compound; space group; functional; result
Rh₂Ag₂In₂NbMg₂; P31m, No. 157; ML-DFT-r2SCAN; Drude plasma frequency 3.6 eV
AlNbZr; P4/nmm, No. 129; ML-r2SCAN, from the Fermi surface; ⟨ω_p⟩ 4.4 eV
Fe₆MnAg₅; Immm, No. 71; ML-DFT-r2SCAN; Drude plasma frequency 5.3 eV
YbNbP₂S₈; C2/m, No. 12; ML-DFT-r2SCAN; Drude plasma frequency 0.8 eV
DyRuSi2; Pbcm; ML-DFT-r2SCAN; Drude plasma frequency 2.9 eV
Ni₂Ta₅Hf; P4̄m2, No. 115; ML-DFT-r2SCAN; Drude plasma frequency 2.9 eV
Ag₂Zn₃; R3̄m, No. 166; ML-r2SCAN+rVV10, from the Fermi surface; ⟨ω_p⟩ 8.4 eV
SnRu₆Cr₅; Immm, No. 71; ML-DFT-r2SCAN; Drude plasma frequency 2.7 eV